Surrogate-model predictions

When a pair made of beryllium at the hafnium position and yttrium at the hafnium position in hafnia [Pca2_1, #29] is calculated with ML-predicted HSE06 (remark: shallow levels aren't counted), the transition level ε(0/1−) measured from the VBM is 1.05 eV.

We ran surrogate HSE06 on a pair made of molybdenum at the gallium position and phosphorus at the gallium position in monoclinic gallium(III) oxide (remark: shallow levels aren't counted) and found that its transition level ε(2+/0) measured from the VBM is 3.64 eV.